| formula | symmetry | case | theory | remark | result |
|---|---|---|---|---|---|
| SbO2(OH)·H2O | #7 | - | ML-r²SCAN | - | electron band mass 0.45 mₑ |
| Pd3SbZn | #11 | - | ML-r²SCAN | - | plasma frequency ωp 4.85 eV |
| Ba2LaTa | #166 | - | ML-r²SCAN | - | shear modulus G 8.2 GPa |
| Ca2O5Sc2 (100) | #12 | - | ML-r²SCAN | - | surface energy γ 0.94 J m⁻² |
| TaPt6Cu | P4/mmm | - | ML-r²SCAN | - | shear modulus G 94 GPa |
| CaGdO6SbSr | #2 | - | ML-r²SCAN | - | predicted bandgap energy 4.36 eV |
| barium dicarbide (10-1) | #15 | from the bulk band edges | ML-HSE06 | - | IP 5.38 eV |
| a-Nb0.74Ti0.2Ge0.06O2.37 | - | - | ML-r2SCAN with HSE06's shift | a learned potential made the glass; this method failed a lab check | predicted optical band gap Eg from the Tauc plot 4.14 eV |
| MnPd3Rh12 | #19 | - | ML-r²SCAN | - | predicted bandgap energy 0.00 eV |
| KPaSSe2 (100) | #123 | from the bulk band edges | ML-HSE06 | - | IP 5.49 eV |
| amorphous Hf43Si41W11Al5 oxide | - | - | ML-r²SCAN | a learned potential made the glass | static k value 9.1 |
| BaNb4O6(001) (P4/mmm)/NaCl(100) (Fm-3m) interface, coincidence cell 3 | - | - | ML-r2SCAN+rVV10 with HSE06 band edges | this method failed a lab check | n-type barrier height 2.44 eV |